Surrogate-model predictions

- orthorhombic AlInN2 (010) [wurtzite (10-10)]/tetragonal PtS (110) stack: surrogate r²SCAN+rVV10 interfacial work of separation 1.46 J m-2
- CuPd(110) on YB-ended YB2(11−21) (aluminium diboride structure): surrogate r²SCAN+rVV10 (remark: this method has passed no lab check, and failed one on pairs that react) interfacial work of separation 3.57 J m-2
- I4/mmm ZrH2(101) on Fm-3m GeTe(100): surrogate r²SCAN+rVV10 (remark: this method failed a lab check: work of separation) interfacial work of separation 1.36 J m-2
- cubic HoTl (100)/tetragonal RbAlF4 (111) stack: surrogate r²SCAN+rVV10 (remark: this method failed a lab check: work of separation) interfacial work of separation 0.98 J m-2
- orthorhombic IrGe (101)/trigonal Ta2C (0001) stack: surrogate r²SCAN+rVV10 interfacial work of separation 4.95 J m-2
- cubic YB6 (110)/pyrochlore Bi2Ru2O7 (110) stack: surrogate r²SCAN+rVV10 interfacial work of separation 2.65 J m-2
- orthorhombic Cr3C2 (001)/tetragonal FeGa3 (001) stack: surrogate r²SCAN+rVV10 (remark: this method failed a lab check: work of separation) interfacial work of separation 3.4 J m-2
- hexagonal LiPd (0001)/rhombohedral RbYS2 (0001) stack: surrogate r²SCAN+rVV10 (remark: this method failed a lab check: work of separation) interfacial work of separation 0.38 J m-2